| crystal | space group | system | functional | remark | result |
|---|---|---|---|---|---|
| RuPd7Ni3Al12 | #12 | Ni diffusion via vacancies, path: the easiest | ML-r2SCAN on a learned potential's paths | - | migration barrier E_m 1.84 eV |
| Fe3Bi in contact with HfO2 | - | - | ML-r2SCAN | a learned potential made the glass | unrelaxed interfacial separation energy per unit area 0.24 J/m^2 |
| Sc2La2Na3N5 | #44 | (010) facet | ML-r2SCAN | - | E_vac − E_VBM 2.28 eV |
| Ga2HBr2F5 | #2 | - | ML-HSE06 | - | estimated E_gap 3.86 eV |
| Cu5BiS4 | #59 | - | ML-r2SCAN+rVV10 | - | shear modulus 19.0 GPa |
| Sr2SO4 | #56 | - | ML-r2SCAN+U | - | shear modulus 31.1 GPa |
| PdZrSi | #59 | (021) facet | ML-r2SCAN | - | workfunction 3.99 eV |
| Ni2GaAl2 | I4mm | (101) surface | ML-r2SCAN | - | workfunction 4.46 eV |
| Ga2Se5 | C2/m | - | ML-r2SCAN and r2SCAN+rVV10 | - | static dielectric constant ε_0 24.6 |
| Ca6N3IF2 | Amm2 | - | ML-DD-RSH-CAM with spin-orbit coupling | - | estimated E_gap 3.76 eV |
| Th3Na2Te6 | #12 | (20-1) facet | ML-r2SCAN+rVV10 | - | E_surf 0.37 J/m^2 |
| TiV4O12 | P213 | Ce on Ti's site | ML-HSE06 | further charges may be stable | (1+/0) level relative to the valence band maximum 1.05 eV |